# A fitted model's guesses

formula	space group	case	theory	result
HgYTlTe$_3$	Cmcm	300 K	ML-r²SCAN	median group velocity of heat-carrying phonons 1.170 km s⁻¹
Sn$_4$Ca$_5$	C2/m	-	ML-r²SCAN	lowest bare plasma energy over all polarisations 1.20 eV
Pt$_2$Mo$_3$Nb$_{16}$N$_{10}$	P2/m	-	ML-r2SCAN+rVV10	interband part of Im ε(ω) at a photon energy of 1 eV 51.1
MgCa$_3$Ge$_4$Te$_8$	P6$_3$mc	-	ML-r2SCAN+rVV10	specific heat at constant volume at 298 K 0.265 J g⁻¹ K⁻¹
CsYbF3	Pm-3m	-	ML-r²SCAN	optical absorption per unit volume of a small spherical particle in water between 400 and 700 nm 3.26 μm²/μm³
CaHg$_2$O$_3$	Cmc2$_1$	-	ML-r²SCAN	minimum lattice thermal conductivity κ$_{min}$ 0.455 W/mK
P-3m1 CaMg2Sb2(0001) on I-42d AgAlS2(103)	-	-	ML-r2SCAN+rVV10	interface dipole potential -1.64 eV
Cd$_5$Ca	I4/mmm	-	ML-r²SCAN	total solar absorptance of an opaque surface 26.0 %
SnH4	P212121	-	ML-r2SCAN+rVV10 shifted to the HSE06 gap	n(0) 1.76
TaNi5	Cmmm	-	ML-r²SCAN	spectral extent of optical hyperbolicity 0.000 eV
ScBiSe$_2$	P4$_1$	-	ML-r2SCAN+rVV10	interband part of Im ε(ω) at a photon energy of 1.25 eV 2.28
rhombohedral Al$_2$O$_3$(0001) with a monoclinic Lu$_2$WO$_6$(101) overlayer	-	-	ML-r2SCAN+rVV10	interface dipole potential 0.03 eV